# Output of a DFT surrogate for known or invented materials (not first-principles results)

| compound | symmetry | theory | predicted band gap [eV] |
|---|---|---|---|
| CoH$_6$Li$_3$ | C2/m, #12 | ML-r2SCAN | 2.7 |